- orthorhombic magnesium scandium sulfide (MgSc$_2$S$_4$) in No. 63: ML-r2SCAN hole density-of-states effective mass 1.06 m₀
- Hf4In15Sn8Pt5 in I4/mmm: ML-r2SCAN interband imaginary permittivity ε″ at 1 eV 48.3
- monoclinic Ga$_4$PbO$_7$ in No. 15: ML-r2SCAN formation energy E$_f$ calculated with spin–orbit coupling (SOC) -1.90 eV/atom
- monoclinic TiAgPd$_3$ in No. 11: ML-r2SCAN maximum plasma frequency 3.77 eV
- orthorhombic Ga$_2$SrSe$_2$S$_2$ in No. 66, 300 K: ML-r2SCAN+rVV10 lattice thermal conductivity 2.99 W/(m·K)
- trigonal Ho$_2$O$_2$Se(01-11)/cubic ZrB$_{12}$(100) interface: ML-r2SCAN+rVV10 shortest interfacial contact distance 1.50 angstrom
- Zn$_{0.1875}$Mg$_{0.8125}$Se/ZnS$_{0.625}$Se$_{0.25}$Te$_{0.125}$ interface, (110) orientation, at the in-plane lattice constant of GaSb: ML-HSE06+SOC predicted band gap E$_g$ of the second layer 0.78 eV
- triclinic ScCa$_{10}$Sb$_5$O$_{24}$ in No. 1: ML-r2SCAN+SOC r2SCAN band gap with spin-orbit coupling 3.77 eV
- monoclinic In$_7$Ni$_4$Y$_3$ in No. 12: ML-r2SCAN Fermi velocity v$_F$ (rms) 4.38 ×10⁵ m/s
- tetragonal Ti$_4$As$_3$ in No. 139: ML-r2SCAN interband imaginary permittivity ε″ at 5 eV 10.4
- rhombohedral MnCr$_7$ in No. 166: ML-r2SCAN unscreened free-carrier plasma energy ħω_p 2.53 eV
- Mg3Cr8Mo2W3O26 in C2/c: ML-r2SCAN+U Poisson's ratio 0.289
- cubic strontium telluride (SrTe) in No. 221, (321) surface plane, from the bulk band edges: ML-HSE06 conduction band minimum below the vacuum level 2.69 eV
- tetragonal La$_3$ScSr$_2$Sb$_4$ in No. 115: ML-r2SCAN reflectance at 450 nm 35.8 %
- hexagonal Sn$_3$Hf$_5$B in No. 193: ML-r2SCAN Young's modulus of elasticity 209 GPa
- hexagonal LiNbAs$_2$ in No. 194: ML-r2SCAN average acoustic velocity 2.92 km s⁻¹
- Pb(111) coating on SrF$_2$(110) (fluorite structure): ML-r2SCAN+rVV10 (remark: this method failed a lab check) adhesion energy W$_{ad}$ (capped at twice the metal's surface energy) 0.321 J/m²
- orthorhombic Cu$_9$Ca$_{10}$Sr$_2$Ba$_3$ in No. 47: ML-r2SCAN unscreened free-carrier plasma energy ħω_p 2.53 eV
- hexagonal Al$_3$ZnNi$_2$Ir$_3$ in No. 189: ML-r2SCAN interband imaginary permittivity ε″ at 0.75 eV 43.3
- monoclinic Sr$_3$Se$_2$F$_2$ in No. 12: ML-r2SCAN+SOC valence-band spin splitting 0.00 meV
- monoclinic Bi$_4$Zn$_2$Ca$_3$ in No. 12: ML-r2SCAN+rVV10 average interband contribution to Im(ε) in the 800–2500 nm range 9.2
- trigonal MoTiCaO$_6$ in No. 163: ML-r2SCAN bandgap pressure coefficient α$_P$ 6 meV/GPa
- tetragonal MgRh$_2$Ti in No. 123: ML-r2SCAN elastic stiffness constant C$_{33}$ 255 GPa
- orthorhombic CuSiAsTe in No. 29: ML-HSE06 predicted band gap including spin-orbit coupling 0.94 eV